Machine-learning estimates, not calculations

Compound  Method  Remark  Work of separation [J/m²]
Fm-3m VH2(111) on R-3m GaGeTe(0001)  ML-estimated r2SCAN+rVV10  this method failed a lab check: work of separation  0.37
rhombohedral KErS2(0001) on trigonal La2O3(0001)  ML-estimated r2SCAN+rVV10  -  0.29
cubic LaPd3(111) on cubic Rb2PtCl6(100)  ML-estimated r2SCAN+rVV10  this method failed a lab check: work of separation  0.61
hexagonal PdTe(0001) on cubic GaAs(111)A  ML-estimated r2SCAN+rVV10  this method failed a lab check: work of separation  1.63
Fm-3m Pt(111) on Cmcm NiB(110)  ML-estimated r2SCAN+rVV10  -  3.62
Fm-3m HfC(100) on R-3c LaAlO3(01-12)  ML-estimated r2SCAN+rVV10  this method failed a lab check: work of separation  1.14
orthorhombic HfGeTe4(010) on cubic TlBr(110)  ML-estimated r2SCAN+rVV10  -  0.25
P63/mcm Zr5Al3C(10-10) on Fm-3m K2SiF6(110)  ML-estimated r2SCAN+rVV10  this method failed a lab check: work of separation  0.64
orthorhombic Ag2BaSnSe4(010) on cubic Li3Sb(111)  ML-estimated r2SCAN+rVV10  -  0.53
P63/mmc Zr(10-11) on P63/mmc Pt2B(0001)  ML-estimated r2SCAN+rVV10  -  4.72
orthorhombic Rb2ZnCl4(001) on β-CdUO4(010)  ML-estimated r2SCAN+rVV10  -  0.32
CuZn(110) on top of LaGaO3(010)  ML-estimated r2SCAN+rVV10  this method failed a lab check: a work of adhesion's change between two substrates  1.77
Pm-3m TmTl(100) on Pmn21 Cu2MgSiS4(010)  ML-estimated r2SCAN+rVV10  this method failed a lab check: work of separation  1.95
Pm-3n Nb3Au(111) on P63/mmc Er(0001)  ML-estimated r2SCAN+rVV10  -  3.41
P4/nmm PrOBr(001) on P42/mbc PdSe(001)  ML-estimated r2SCAN+rVV10  -  0.38
CuAu(101) on top of RuO2(100)  ML-estimated r2SCAN+rVV10  this method has passed no lab check, and failed one on pairs that react  1.44